Surrogate-model predictions for possibly hypothetical materials.

We ran ML-r2SCAN with HSE06's shift on amorphous Zr57Al43 oxide (remark: a learned potential made the glass; this method failed a lab check) and found that its predicted band gap energy by the Tauc method is 5.3 eV.
When a-ZnO-SrO (molar ratio 51:49) is calculated with ML-r2SCAN with HSE06's shift (remark: a learned potential made the glass; this method failed a lab check), the predicted band gap energy by the Tauc method is 3.0 eV.
When a-Hf₀.₈₈Sr₀.₁₂O₁.₆₆N₀.₁₄ is calculated with ML-r2SCAN with HSE06's shift (remark: a learned potential made the glass; this method failed a lab check), the predicted band gap energy by the Tauc method is 4.5 eV.
We ran ML-r2SCAN with HSE06's shift on amorphous Ta45Sr40Na15 oxide (remark: a learned potential made the glass; this method failed a lab check) and found that its predicted band gap energy by the Tauc method is 5.2 eV.
When a-Sc₂O₃-Al₂O₃-La₂O₃ (molar ratio 48:42:10) is calculated with ML-r2SCAN with HSE06's shift (remark: a learned potential made the glass; this method failed a lab check), the predicted band gap energy by the Tauc method is 5.7 eV.
We ran ML-r2SCAN with HSE06's shift on amorphous Cu47Ta31Al22 oxide (remark: a learned potential made the glass; this method failed a lab check) and found that its predicted band gap energy by the Tauc method is 4.2 eV.
When a-S₄₃Te₃₃Ge₂₄ is calculated with ML-r2SCAN with HSE06's shift (remark: a learned potential made the glass; this method failed a lab check), the predicted band gap energy by the Tauc method is 1.0 eV.
When a-TiO₂–Al₂O₃–SrO–ZrO₂ (71.1 mol% TiO₂, 11.1 mol% Al₂O₃, 12.2 mol% SrO, 5.6 mol% ZrO₂) is calculated with ML-r2SCAN with HSE06's shift (remark: a learned potential made the glass; this method failed a lab check), the predicted band gap energy by the Tauc method is 4.2 eV.
We ran ML-r2SCAN with HSE06's shift on a-La₂O₃–HfO₂–MgO (37 mol% La₂O₃, 32.9 mol% HfO₂, 30.1 mol% MgO) (remark: a learned potential made the glass; this method failed a lab check) and found that its predicted band gap energy by the Tauc method is 5.3 eV.
We ran ML-r2SCAN with HSE06's shift on a-Se₅₆Pb₂₄Ge₂₀ (remark: a learned potential made the glass; this method failed a lab check) and found that its predicted band gap energy by the Tauc method is 1.5 eV.
When amorphous Al62B38 oxynitride with 45% N is calculated with ML-r2SCAN with HSE06's shift (remark: a learned potential made the glass; this method failed a lab check), the predicted band gap energy by the Tauc method is 4.9 eV.
When a-Si₀.₆₈Zr₀.₃₂O₀.₅₁N₀.₉₉ is calculated with ML-r2SCAN with HSE06's shift (remark: a learned potential made the glass; this method failed a lab check), the predicted band gap energy by the Tauc method is 3.5 eV.
When a-Ge₃₃S₃₂P₁₉Se₁₆ is calculated with ML-r2SCAN with HSE06's shift (remark: a learned potential made the glass; this method failed a lab check), the predicted band gap energy by the Tauc method is 1.4 eV.
We ran ML-r2SCAN with HSE06's shift on a-ZnO–SnO₂–SiO₂–WO₃ (39 mol% ZnO, 31 mol% SnO₂, 16 mol% SiO₂, 14 mol% WO₃) (remark: a learned potential made the glass; this method failed a lab check) and found that its predicted band gap energy by the Tauc method is 3.6 eV.
When a-As₄₅Te₄₄Ge₁₁ is calculated with ML-r2SCAN with HSE06's shift (remark: a learned potential made the glass; this method failed a lab check), the predicted band gap energy by the Tauc method is 0.7 eV.
When amorphous Y79Ti21 oxide is calculated with ML-r2SCAN with HSE06's shift (remark: a learned potential made the glass; this method failed a lab check), the predicted band gap energy by the Tauc method is 4.6 eV.
When amorphous As57Nb20Te23 is calculated with ML-r2SCAN with HSE06's shift (remark: a learned potential made the glass; this method failed a lab check), the predicted band gap energy by the Tauc method is 1.2 eV.
We ran ML-r2SCAN with HSE06's shift on a-P₂O₅–Nb₂O₅–SiO₂ (32.5 mol% P₂O₅, 26.2 mol% Nb₂O₅, 41.3 mol% SiO₂) (remark: a learned potential made the glass; this method failed a lab check) and found that its predicted band gap energy by the Tauc method is 4.4 eV.
When a-Ga₄₀S₃₆Ge₂₄ is calculated with ML-r2SCAN with HSE06's shift (remark: a learned potential made the glass; this method failed a lab check), the predicted band gap energy by the Tauc method is 1.0 eV.
We ran ML-r2SCAN with HSE06's shift on a-Ge₅₇Sb₂₆Te₁₇ (remark: a learned potential made the glass; this method failed a lab check) and found that its predicted band gap energy by the Tauc method is 0.3 eV.
We ran ML-r2SCAN with HSE06's shift on Ga₈₁As₁₉ metallic glass (remark: a learned potential made the glass; this method failed a lab check) and found that its predicted band gap energy by the Tauc method is 0.9 eV.
We ran ML-r2SCAN with HSE06's shift on amorphous Sb50Ca33Ti17 oxide (remark: a learned potential made the glass; this method failed a lab check) and found that its predicted band gap energy by the Tauc method is 3.9 eV.
When a-Zr₀.₉₂Al₀.₀₈O₁.₆₃N₀.₂₂ is calculated with ML-r2SCAN with HSE06's shift (remark: a learned potential made the glass; this method failed a lab check), the predicted band gap energy by the Tauc method is 3.9 eV.
When a-B₂O₃-Al₂O₃ (molar ratio 80:20) is calculated with ML-r2SCAN with HSE06's shift (remark: a learned potential made the glass; this method failed a lab check), the predicted band gap energy by the Tauc method is 7.5 eV.